At the ML-DFT-r2SCAN level, Ca8GaCuPd2Pt6 in I-4, tetragonal shows a ρλ product along the least favorable axis of 33.6 ×10⁻¹⁶ Ω m². At the ML-DFT-r2SCAN level, Mn3Zr2Al2 in C2/m, monoclinic shows a ρλ product along the least favorable axis of 44.5 ×10⁻¹⁶ Ω m². According to ML-DFT-r2SCAN, Ca5SrAu4 in C2/m has a ρλ product along the least favorable axis of 26.2 ×10⁻¹⁶ Ω m². At the ML-DFT-r2SCAN level, Sr2Sc6Ti4Ir9Pd in I4/mmm, tetragonal shows a ρλ product along the least favorable axis of 65 ×10⁻¹⁶ Ω m². At the ML-DFT-r2SCAN level, Ca2Zn15Al2 in R-3m, rhombohedral shows a ρλ product along the least favorable axis of 21.4 ×10⁻¹⁶ Ω m². At the ML-DFT-r2SCAN level, WIr in Pmma, orthorhombic shows a ρλ product along the least favorable axis of 9.6 ×10⁻¹⁶ Ω m². At the ML-DFT-r2SCAN level, Sc5Si4 in P21/c shows a ρλ product along the least favorable axis of 38.1 ×10⁻¹⁶ Ω m². According to ML-DFT-r2SCAN, Ta2Au2C in Cm, monoclinic has a ρλ product along the least favorable axis of 33.3 ×10⁻¹⁶ Ω m².